Machine-learning estimates for known or invented materials (not simulated directly)

compound; symmetry; system; functional; remark; result
amorphous (SiO₂)₀.₈₆₅(Al₂O₃)₀.₀₈₁(TiO₂)₀.₀₅₄; -; -; ML-r2SCAN; a learned potential made the glass; static k value 4.41
C₆H₆NBr; P2₁/m, #11; -; ML-r2SCAN; -; static ε_r 4.03
Ga3IrPd3; Cmcm; -; ML-r2SCAN; -; plasma energy 4.62 eV
Ag₅Ca₂LaO₆; C2/m, #12; -; ML-HSE06; -; estimated electronic band gap 2.49 eV
InGaP₂(100) [P4̄m2] [zincblende (110)] on a germanium monosulfide (100) [Pnma] substrate; -; -; ML-r2SCAN+rVV10 with HSE06 band edges; -; valence band offset ΔE_v (positive if lower in the substrate) -0.08 eV
GaMgPS; Pmn2₁, #31; (0 1 0) surface plane; ML-r2SCAN+rVV10; -; E_vac − E_VBM 5.43 eV
C₃Ca₂N₂; C2/m, #12; -; ML-r2SCANh; -; formation energy from the elements -0.58 eV per atom
platinum dialuminide/3C-SiC(110) Schottky contact; -; -; ML-r2SCAN; -; interface energy 2.09 J/m^2
Rh₅Si₃; Pbam, #55; (2 0 1) surface plane; ML-r2SCAN; -; workfunction 4.81 eV
HgN₂O₆; C2/c, #15; -; ML-r2SCAN; -; static ε_r 7.7
Ta11NbMo11Pd; R3; -; ML-r2SCAN; -; G-modulus 90 GPa
As₄Hf₂Pd₄V; R3̄, #148; -; ML-r2SCAN; -; B_0 135 GPa
Ta10Ti6GaSi3Rh4; Cm; -; ML-r2SCAN; -; G-modulus 93 GPa
SnBrF; Pna21; interstitial F; ML-HSE06; further charges may be stable; transition level ε(0/−) measured from the VBM 0.88 eV
Cs₂GeLi₂O₄; P1̄, #2; -; ML-r2SCAN; -; B_0 42.7 GPa
AgGeLiS₃; C222₁, #20; Bi substitutional on S; an ML model of the study of a defect (r2SCAN+rVV10, against HSE06's band edges, with one trapped carrier's self-interaction removed); further charges may be stable; E_f(defect) at E_F = (E_V + E_C)/2 for the most favorable chemical potentials 2.23 eV
BeGeInN₃; Cc, #9; -; ML-r2SCAN; -; formation energy from the elements -0.46 eV per atom
AlGa6Ge4Rh6; P-3m1; (01-11) surface; ML-r2SCAN; -; r2SCAN-calculated adsorption energy E_ads for H₂O -0.69 eV
LiCdGdS3; Cmcm; -; ML-r2SCAN; -; conduction-band effective mass 1.42 m_0
Ca₂HIO; Pnma, #62; Ho substitutional on Ca; ML-DD-RSH-CAM; "further charges may be stable; 4f levels left out"; transition level ε(0/−) measured from the VBM 5.50 eV
CoHfIn; Cmcm, #63; -; ML-r2SCAN; -; G-modulus 56 GPa
BaCo2Si2O7; Cmm2; -; ML-HSE06; -; electronic dielectric constant 2.94
AuLa₄Sn₈; Pmm2, #25; -; ML-r2SCAN; -; formation energy from the elements -0.71 eV per atom
RbSmSe₂(101̄1) [R3̄m]/strontium titanate (100) [Pm3̄m] junction; -; -; ML-r2SCAN+rVV10; this method failed a lab check; work of separation W_sep 0.58 J/m^2